Machine-learning estimates for materials that may not exist:

Within ML-r2SCAN meta-GGA, Ca₃BaGe₂ (Pmc2₁) is found to have a largest gap in the vibrational density of states (VDOS) of 3 1/cm.
Within ML-r2SCAN meta-GGA, AlYGd₂SrS₇ (P2₁/m) is found to have a largest gap in the vibrational density of states (VDOS) of 45 1/cm.
Ag₂Se₂O₇ (P1̄) was studied in ML-r2SCAN meta-GGA, where its largest gap in the vibrational density of states (VDOS) equals 227 1/cm.
Ca2ZnSbP (P21/m) was studied in ML-r²SCAN+rVV10, where its largest gap in the vibrational density of states (VDOS) equals 65 1/cm.
perovskite ErLaO₃ was studied in ML-r2SCAN meta-GGA, where its largest gap in the vibrational density of states (VDOS) equals 48 1/cm.
FeTlI₃ (Pnma) was studied in ML-r²SCAN+U+rVV10, where its largest gap in the vibrational density of states (VDOS) equals 16 1/cm.
Within ML-r²SCAN+U, Fe₃VMg₉F₂₆ (Pm) is found to have a largest gap in the vibrational density of states (VDOS) of 4 1/cm.
Ag2MnF6 (P-1) was studied in ML-r²SCAN+U, where its largest gap in the vibrational density of states (VDOS) equals 84 1/cm.
Within ML-r2SCAN meta-GGA, GeIr (Cmcm) is found to have a largest gap in the vibrational density of states (VDOS) of 0 1/cm.
Fe₄NiCaSe₈ (C2/m) was studied in ML-r²SCAN+U, where its largest gap in the vibrational density of states (VDOS) equals 13 1/cm.
Ra2LuMoO6 (Immm) was studied in ML-r²SCAN+U, where its largest gap in the vibrational density of states (VDOS) equals 63 1/cm.
Within ML-r²SCAN+rVV10, SnZnTe₃ (P2₁/m) is found to have a largest gap in the vibrational density of states (VDOS) of 13 1/cm.
dolomite-type CaSnB₂O₆ was studied in ML-r2SCAN meta-GGA, where its largest gap in the vibrational density of states (VDOS) equals 270 1/cm.
Na₂SbAsSe₄ (P1) was studied in ML-r2SCAN meta-GGA, where its largest gap in the vibrational density of states (VDOS) equals 7 1/cm.
Within ML-r2SCAN meta-GGA, Ni₅Be₆Ta₅ (C2) is found to have a largest gap in the vibrational density of states (VDOS) of 125 1/cm.
Within ML-r2SCAN meta-GGA, Mg2AlNbO6 (P-6m2) is found to have a largest gap in the vibrational density of states (VDOS) of 20 1/cm.
Within ML-r2SCAN meta-GGA, YSi₃N₅ (P2₁2₁2₁) is found to have a largest gap in the vibrational density of states (VDOS) of 38 1/cm.
Ho₆Zn₄O₁₃ (Amm2) was studied in ML-r2SCAN meta-GGA, where its largest gap in the vibrational density of states (VDOS) equals 5 1/cm.
Within ML-r2SCAN meta-GGA, IrBiBa₂O₆ (Fm3̄m) is found to have a largest gap in the vibrational density of states (VDOS) of 110 1/cm.
Within ML-r²SCAN+rVV10, Bi4SnSe7 (P-3m1) is found to have a largest gap in the vibrational density of states (VDOS) of 0 1/cm.
Zn₂MgFeC₄O₁₂ (P1̄) was studied in ML-r²SCAN+U, where its largest gap in the vibrational density of states (VDOS) equals 286 1/cm.
Within ML-r2SCAN meta-GGA, Ti₆ScN₈ (Fm3̄m) is found to have a largest gap in the vibrational density of states (VDOS) of 30 1/cm.
Within ML-r²SCAN+U, NiYb₂SrO₅ (Immm) is found to have a largest gap in the vibrational density of states (VDOS) of 59 1/cm.
AgRu₂P₄O₁₄ (P1̄) was studied in ML-r2SCAN meta-GGA, where its largest gap in the vibrational density of states (VDOS) equals 151 1/cm.
Within ML-r²SCAN+rVV10, BaSrH12S8O32 (P-1) is found to have a largest gap in the vibrational density of states (VDOS) of 1360 1/cm.
BiFe₃ (Pm3̄m) was studied in ML-r2SCAN meta-GGA, where its largest gap in the vibrational density of states (VDOS) equals 3 1/cm.
RuMg₂Ca₃O₃ (P4/mmm) was studied in ML-r2SCAN meta-GGA, where its largest gap in the vibrational density of states (VDOS) equals 0 1/cm.
Within ML-r2SCAN meta-GGA, Ba₄Se₃S (P4̄3m) is found to have a largest gap in the vibrational density of states (VDOS) of 14 1/cm.
NbOCl₃ (P4̄2₁m) was studied in ML-r²SCAN+rVV10, where its largest gap in the vibrational density of states (VDOS) equals 155 1/cm.
Within ML-r2SCAN meta-GGA, MgSrSi (Pnma) is found to have a largest gap in the vibrational density of states (VDOS) of 9 1/cm.
Within ML-r²SCAN+U, FeNiBO₄ (Imma) is found to have a largest gap in the vibrational density of states (VDOS) of 106 1/cm.
Within ML-r²SCAN+rVV10, Y₂Te₃ (Immm) is found to have a largest gap in the vibrational density of states (VDOS) of 1 1/cm.